Estimates from a network trained on simulations for materials that may not exist (not first-principles results).

ML-r²SCAN predicts that MgHgS$_{2}$ [No. 26] has a r2SCAN gap without the coupling of 1.65 eV.
ML-r²SCAN predicts that Rb8SrCa7As8 [P-1] has a r2SCAN gap without the coupling of 1.57 eV.
ML-r²SCAN predicts that aluminum cesium sulfate [No. 148] has a r2SCAN gap without the coupling of 6.81 eV.
ML-r²SCAN gives C$_{32}$H$_{28}$CaO$_{14}$PbCr$_{4}$ [No. 12] a r2SCAN gap without the coupling of 2.30 eV.
ML-r²SCAN predicts that CsInGeBr$_{6}$ [No. 149] has a r2SCAN gap without the coupling of 2.75 eV.
ML-r²SCAN gives silver niobium oxide [No. 161] a r2SCAN gap without the coupling of 2.30 eV.
ML-r²SCAN gives Na$_{2}$GaAlS$_{4}$ [No. 82] a r2SCAN gap without the coupling of 3.79 eV.
ML-r²SCAN gives IrPS$_{4}$ [No. 12] a r2SCAN gap without the coupling of 1.14 eV.
ML-r²SCAN gives RbNaMgF$_{4}$ [No. 107] a r2SCAN gap without the coupling of 7.21 eV.
ML-r²SCAN predicts that Sr2ScNbSi2O10 [P222] has a r2SCAN gap without the coupling of 3.92 eV.
ML-r²SCAN gives C$_{11}$H$_{16}$N$_{2}$O$_{5}$S [No. 2] a r2SCAN gap without the coupling of 2.89 eV.
ML-r²SCAN predicts that RaGa$_{2}$TiO$_{6}$ [No. 15] has a r2SCAN gap without the coupling of 3.92 eV.
ML-r²SCAN predicts that SrInGaTe$_{4}$ [No. 81] has a r2SCAN gap without the coupling of 1.26 eV.
ML-r²SCAN predicts that Ba3Y4O9 [R-3] has a r2SCAN gap without the coupling of 4.04 eV.
ML-r²SCAN gives ScZnSn$_{3}$P$_{4}$RhO$_{17}$ [No. 2] a r2SCAN gap without the coupling of 1.92 eV.
ML-r²SCAN gives Cs4KTl2H7 [P-1] a r2SCAN gap without the coupling of 2.14 eV.
ML-r²SCAN predicts that K$_{7}$Ta$_{8}$TiN$_{17}$ [No. 57] has a r2SCAN gap without the coupling of 1.41 eV.
ML-r²SCAN predicts that Cs3TlCe2Te6 [P31c] has a r2SCAN gap without the coupling of 0.52 eV.
ML-r²SCAN gives HfTi2O6 [C2/c] a r2SCAN gap without the coupling of 3.52 eV.
ML-r²SCAN gives Cu6GeWS8 [P63mc] a r2SCAN gap without the coupling of 1.20 eV.
ML-r²SCAN predicts that NdYZn2As2O2 [P4mm] (remark: 4f levels left out) has a r2SCAN gap without the coupling of 1.30 eV.
ML-r²SCAN predicts that Rb$_{4}$CdF$_{6}$ [No. 167] has a r2SCAN gap without the coupling of 5.38 eV.
ML-r²SCAN gives SrSn3Te4 [Cmmm] a r2SCAN gap without the coupling of 0.31 eV.
ML-r²SCAN gives La6AlCl11 [C2/m] a r2SCAN gap without the coupling of 0.58 eV.